Machine-learning estimates, not calculations

crystal  space group  system  functional  pair binding energy (Al_Si(-1) + Al_Si(0) → Al_Si–Al_Si(-1)) [eV]
4H-SiC  P63mc  aluminum atom occupying a silicon site next to an aluminum atom occupying a silicon site  ML-estimated HSE06  0.15